Surrogate-model predictions

According to ML-predicted HSE06, a nearest-neighbor Coᵢ–Zr_Zn pair in ZnSe has a binding energy (positive if they attract) (Fermi level at mid-gap) of -0.7 eV. According to ML-estimated HSE06, N on O's site next to W on Ti's site in anatase TiO2 (I41/amd) has a binding energy (positive if they attract) (Fermi level at the conduction band's bottom) of 0.29 eV. According to ML-estimated HSE06, a nearest-neighbor V_O–Ta_La pair in hexagonal La₂O₃ has a binding energy (positive if they attract) (between neutral defects) of 0.42 eV. At the ML-predicted HSE06 level, Te on O's site next to interstitial C in alpha-quartz SiO2 (P3221) shows a binding energy (positive if they attract) (Fermi level at the conduction band's bottom) of 1.27 eV. According to ML-predicted HSE06, a nearest-neighbor Naᵢ–S_As pair in GaAs has a binding energy (positive if they attract) (Fermi level at the conduction band's bottom) of 0.04 eV. At the ML-estimated HSE06 level, a nearest-neighbor Liᵢ–V_O pair in monoclinic HfO₂ (P2₁/c, monoclinic) shows a binding energy (positive if they attract) (between neutral defects) of 1.35 eV. At the surrogate HSE06 level, a nearest-neighbor Oᵢ–Sn_B pair in h-BN shows a binding energy (positive if they attract) (Fermi level at the conduction band's bottom) of 0.02 eV. According to surrogate HSE06, F on O's site next to Ge on Si's site in Si2N2O (Cmc21) has a binding energy (positive if they attract) (F_O(-1) + Ge_Si(0) → F_O–Ge_Si(-1)) of 1.57 eV. At the ML-HSE06 level, a nearest-neighbor Nᵢ–Li_Ge pair in Ge shows a binding energy (positive if they attract) (between neutral defects) of 2.09 eV. According to ML-HSE06, a nearest-neighbor V_Sn–Mg_Sn pair in rutile SnO₂ (P4₂/mnm, tetragonal) has a binding energy (positive if they attract) (Mg_Sn(-2) + v_Sn(0) → Mg_Sn–v_Sn(-2)) of 0.98 eV. At the ML-HSE06 level, a nearest-neighbor W_Al–Fe_Al pair in AlN shows a binding energy (positive if they attract) (Fe_Al(0) + W_Al(+3) → Fe_Al–W_Al(+3)) of -0.13 eV. At the ML-HSE06 level, a nearest-neighbor N_O–Lu_Al pair in alpha-Al₂O₃ (R-3c, rhombohedral) shows a binding energy (positive if they attract) (Lu_Al(0) + N_O(+1) → Lu_Al–N_O(+1)) of 0.54 eV.